Estimates, from a fitted model

# ML-estimated band gap [electronvolts]; ML-estimated atomic volume Ω [Å³]; ML-estimated thermal conductivity [W m⁻¹ K⁻¹]
K<sub>3</sub>SBr 3.13 35.3 1.60
RbLaGeS<sub>4</sub> 3.44 27.2 1.05
Na<sub>3</sub>Nb<sub>2</sub>BiO<sub>11</sub> 2.77 14.00 1.44
CaLa1.96Ga0.04S4 2.75 23.3 1.36
BeSb 0.67 19.03 14.8
ZnO<sub>0.9956</sub>F<sub>0.0044</sub> 3.28 12.07 38.9
NdIO 4.45 25.3 2.86
Ag<sub>3</sub>Er<sub>3</sub>Se<sub>8</sub>Si 1.84 23.5 0.57
Cu<sub>3</sub>POSe<sub>3</sub> 1.64 18.88 1.05
CsYBeS3 3.52 25.2 1.54
IO (space group No. 225) 2.11 23.0 2.79
Ca<sub>1.4</sub>Ba<sub>0.6</sub>HN 2.03 18.35 2.21
Ba<sub>0.06</sub>Eu<sub>0.94</sub>CdGeSe<sub>4</sub> (space group No. 40) 2.22 27.3 0.88
Zn<sub>0.95</sub>Cd<sub>0.05</sub>Sb<sub>2</sub>Sn 0.35 31.1 2.97
Mn2TeSO7 4.12 13.51 1.57
Ba3Gd2(PSe4)4 2.28 28.1 0.75
Sc<sub>2</sub>SrO<sub>4</sub> 5.49 12.64 4.48
Bi<sub>2</sub>Se<sub>2.63</sub>O<sub>0.37</sub> 0.44 26.8 0.77
Na<sub>0.8</sub>Ag<sub>0.2</sub>GdS<sub>2</sub> 2.85 22.9 1.09
Bi3.1La0.9Ti3O12 3.58 12.81 1.07
Na<sub>2</sub>Cd<sub>3</sub>Si<sub>6</sub>O<sub>16</sub> 5.31 12.42 2.45
LiSi<sub>1.94</sub>Ge<sub>0.06</sub>N<sub>3</sub> (space group No. 36) 6.13 9.76 18.8
Ba<sub>2</sub>As<sub>2</sub>O<sub>5</sub> (space group No. 4) 3.55 18.23 1.81
Si<sub>0.25</sub>Ti<sub>0.75</sub>O<sub>2</sub> 3.35 11.09 4.08